Cu3PSe4 in Pmn21, Ag on Se's site / ML-r2SCAN with HSE06 band edges (remark: further charges may be stable) / (−1/0) defect level above the top of the valence band: 0.52 eV
Na2Se in Fm-3m, C on Se's site / ML-DD-RSH-CAM (remark: further charges may be stable) / (−1/0) defect level above the top of the valence band: 3.77 eV
Be2Ge2As3P in C2, substitutional Li on the Be site / ML-HSE06 hybrid DFT (remark: further charges may be stable) / (−1/0) defect level above the top of the valence band: 0.02 eV
magnesium monosulfide in Fm-3m, substitutional P on the S site / ML-HSE06 hybrid DFT (remark: further charges may be stable) / (−1/0) defect level above the top of the valence band: 1.27 eV
KSb in P21/c, substitutional N on the Sb site / ML-r2SCAN+rVV10 with HSE06 band edges (remark: further charges may be stable) / (−1/0) defect level above the top of the valence band: 1.20 eV
Cu2Te3As2Se30 in C2, substitutional Sb on the Se site / ML-HSE06 hybrid DFT (remark: further charges may be stable) / (−1/0) defect level above the top of the valence band: 0.60 eV
Rb2PaTaO6 in Fm-3m, Sn on Pa's site / ML-DD-RSH-CAM (remark: further charges may be stable) / (−1/0) defect level above the top of the valence band: 3.19 eV
MgAl2Cu2S3 in C2, vacant Mg site / ML-HSE06 hybrid DFT (remark: further charges may be stable) / (−1/0) defect level above the top of the valence band: 0.37 eV
ZrHf3P16S48 in P63, substitutional F on the S site / ML-r2SCAN+rVV10 with HSE06 band edges (remark: further charges may be stable) / (−1/0) defect level above the top of the valence band: 1.64 eV
beryllium monoxide in P42/mnm, substitutional Co on the Be site / ML-HSE06 hybrid DFT (remark: further charges may be stable) / (−1/0) defect level above the top of the valence band: 6.39 eV
ZnInGaO4 in Cmcm, Li on Zn's site / ML-r2SCAN with HSE06 band edges (remark: further charges may be stable) / (−1/0) defect level above the top of the valence band: 1.22 eV
AgYRaSe3 in Cmcm, Ra antisite on the Y site / ML-r2SCAN+rVV10 with HSE06 band edges (remark: further charges may be stable) / (−1/0) defect level above the top of the valence band: 0.07 eV
CdSiAg2Bi2Te5S2 in P21, substitutional Au on the Si site / ML-r2SCAN with HSE06 band edges (remark: further charges may be stable) / (−1/0) defect level above the top of the valence band: 0.33 eV
Rb3(CO3)F in R-3c, F on O's site / ML-r2SCAN with HSE06 band edges (remark: further charges may be stable) / (−1/0) defect level above the top of the valence band: 3.43 eV
aluminum orthoarsenate in I41/amd, substitutional Cl on the O site / ML-HSE06 hybrid DFT (remark: further charges may be stable) / (−1/0) defect level above the top of the valence band: 3.74 eV
BaB2Se6 in Cmce, substitutional As on the Se site / ML-r2SCAN with HSE06 band edges (remark: further charges may be stable) / (−1/0) defect level above the top of the valence band: 1.16 eV
SnHgAg2S2Se2 in C2, substitutional Zn on the Sn site / ML-r2SCAN+rVV10 with HSE06 band edges (remark: further charges may be stable) / (−1/0) defect level above the top of the valence band: 0.16 eV
Rb2HgCd2Te4 in I222, Te vacancy / ML-r2SCAN+rVV10 with HSE06 band edges (remark: further charges may be stable) / (−1/0) defect level above the top of the valence band: 1.62 eV
arsenious sulfide in P21/c, substitutional Ag on the S site / ML-r2SCAN+rVV10 with HSE06 band edges (remark: further charges may be stable) / (−1/0) defect level above the top of the valence band: 1.68 eV
NaSi6N4 in Cc, N antisite on the Si site / ML-HSE06 hybrid DFT (remark: further charges may be stable) / (−1/0) defect level above the top of the valence band: 1.05 eV
kieserite (MgSO4·H2O), substitutional Li on the Mg site / ML-HSE06 hybrid DFT (remark: further charges may be stable) / (−1/0) defect level above the top of the valence band: 0.86 eV
orthorhombic arsenic anhydride, substitutional C on the As site / ML-HSE06 hybrid DFT (remark: further charges may be stable) / (−1/0) defect level above the top of the valence band: 1.49 eV
zirconium(IV) oxide in P21/c, substitutional In on the Zr site / ML-PBE0 (remark: further charges may be stable) / (−1/0) defect level above the top of the valence band: 0.92 eV
HfO2 in P21/c, Gd on Hf's site / ML-PBE0 (remark: further charges may be stable; 4f levels left out) / (−1/0) defect level above the top of the valence band: 0.87 eV
RaZnCu2SiS5 in I-4, N on S's site / ML-DD-RSH-CAM (remark: further charges may be stable) / (−1/0) defect level above the top of the valence band: 1.55 eV
BiCd2AgSe4 in I-42m, Ag antisite on the Cd site / ML-r2SCAN+rVV10 with HSE06 band edges (remark: further charges may be stable) / (−1/0) defect level above the top of the valence band: 0.17 eV
Ba3AlWN5 in P21/c, C on N's site / ML-r2SCAN with HSE06 band edges (remark: further charges may be stable) / (−1/0) defect level above the top of the valence band: 1.18 eV
CaFe2O4-type Ho2BaO4, vacant Ho site / ML-HSE06 hybrid DFT (remark: further charges may be stable; 4f levels left out) / (−1/0) defect level above the top of the valence band: 1.07 eV
KAuN12 in C2/c, N self-interstitial / ML-HSE06 hybrid DFT (remark: further charges may be stable) / (−1/0) defect level above the top of the valence band: 2.14 eV
cadmium(II) telluride in F-43m, substitutional Li on the Cd site / ML-HSE06 hybrid DFT (remark: further charges may be stable) / (−1/0) defect level above the top of the valence band: 0.06 eV
CdGa4Sb4Se in Imm2, Sb vacancy / ML-r2SCAN with HSE06 band edges (remark: further charges may be stable) / (−1/0) defect level above the top of the valence band: 0.24 eV
ZnBa3ON2 in P63, vacant Zn site / ML-r2SCAN with HSE06 band edges (remark: further charges may be stable) / (−1/0) defect level above the top of the valence band: 1.28 eV